# ML estimates for known or invented materials (not simulated directly)

[ML-DFT (r2SCAN)] WTi₅Sc₂N₈ (Pmm2): mean imaginary dielectric constant ε₂ due to interband transitions at wavelengths of 800 to 2500 nm = 32.0
[ML-DFT (r2SCAN)] Ag₃TeF₂ (Immm): mean imaginary dielectric constant ε₂ due to interband transitions at wavelengths of 800 to 2500 nm = 5.0
[ML-DFT (r2SCAN)] AgTa₄Ge₂S (P-6m2): mean imaginary dielectric constant ε₂ due to interband transitions at wavelengths of 800 to 2500 nm = 36.5
[ML-r2SCAN+rVV10] In₄AsTe₃ (I4/mmm): mean imaginary dielectric constant ε₂ due to interband transitions at wavelengths of 800 to 2500 nm = 7.2